Machine-learning estimates, not calculations

Task: estimate the surrogate r²SCAN+rVV10 result for Fd-3m Ge(110) on a Pnma LaInO3(100) substrate.
Answer: ideal work of separation 1.4 J/m²

Task: estimate the surrogate r²SCAN+rVV10 result for Cmcm ScGe2(010) on Ibam Na3AgO2(001) (remark: this method failed a lab check: work of separation).
Answer: ideal work of separation 1.6 J/m²

Task: estimate the surrogate r²SCAN+rVV10 result for Fd-3m MgAl2O4(100) on a Pm-3m CsCl(100) substrate.
Answer: ideal work of separation 1.2 J/m²

Q: What does surrogate r²SCAN+rVV10 give for Fm-3m TaC(100) on a Cmcm TlI(001) substrate (remark: this method failed a lab check: work of separation)?
A: The ideal work of separation is 0.7 J/m².

Q: What does surrogate r²SCAN+rVV10 give for Fm-3m Cu(111) on a P-3c1 Mg4Nb2O9(0001) substrate (remark: this method failed a lab check: work of separation)?
A: The ideal work of separation is 0.7 J/m².

Q: What does surrogate r²SCAN+rVV10 give for I4/mmm VNi3(101) on a Pnnm OsSb2(010) substrate (remark: this method failed a lab check: work of separation)?
A: The ideal work of separation is 3.1 J/m².

Task: estimate the surrogate r²SCAN+rVV10 result for Pm-3m PdCu3(111) on a F-43m CdSe(100) substrate (remark: this method failed a lab check: work of separation).
Answer: ideal work of separation 1.6 J/m²

Task: estimate the surrogate r²SCAN+rVV10 result for Fm-3m Co2FeSi(100) on an I-4 Cu2ZnSnS4(100) substrate (remark: this method failed a lab check: work of separation).
Answer: ideal work of separation 2.4 J/m²

Q: What does surrogate r²SCAN+rVV10 give for Fddd TiSi2(010) on a P6222 NbGe2(10-11) substrate?
A: The ideal work of separation is 2.6 J/m².

Task: estimate the surrogate r²SCAN+rVV10 result for the IrO2(101) (rutile type)/Pt(001) interface (remark: this method has passed no lab check, and failed one on pairs that react).
Answer: ideal work of separation 2.6 J/m²

Q: What does surrogate r²SCAN+rVV10 give for Fm-3m Ag(110) on a P-3m1 La2O2Se(0001) substrate (remark: this method failed a lab check: work of separation)?
A: The ideal work of separation is 0.7 J/m².

Task: estimate the surrogate r²SCAN+rVV10 result for the WSi2(110) (molybdenum disilicide type)/Pt3Sn(111) interface (remark: this method has passed no lab check, and failed one on pairs that react).
Answer: ideal work of separation 3.6 J/m²